Compound & Space group & Case & Theory & Remark & Result \\
\hline
TbFe3(BO3)4 & R32 & - & ML-r2SCAN+U and HSE06 & - & static k value 15.4 \\
BeKAs & No. 187 & substitutional Nd impurity at the K site & ML-HSE06 hybrid DFT & further charges may be stable; 4f levels left out & transition level ε(0/−1) measured from the VBM 1.74 eV \\
K4Si2H & C2/m & - & ML-r2SCAN meta-GGA & - & predicted band gap 0.00 eV \\
Ca6LuNaS8 & No. 71 & - & ML-r2SCAN meta-GGA & - & direction-averaged phonon thermal conductivity of the isotopically pure crystal at 300 K from the Boltzmann transport equation with r2SCAN 8.8 W/mK \\